Surrogate-model predictions for materials that may not exist (not simulated directly)

Calculations on CuFe₄ZnF₁₂ (#5) (at a temperature of 300 K) with ML-r2SCAN+U yield a lattice thermal conductivity at a grain size of 100 nm of 2.38 W m-1 K-1.

With ML-r2SCAN + SOC, we obtain for Mg₃BCNBr₂ (#5) a spin-splitting energy ΔE (CB) of 0.0 meV.

With ML-r2SCAN+rVV10, we obtain for HfLiCsBr₆ (#163) an in-plane (ab) hole effective mass of 9.8 m₀.

Calculations on AgZnKCl₂F₂ (#1) with ML-r2SCAN meta-GGA yield a CB1–CB2 separation of 2.86 eV.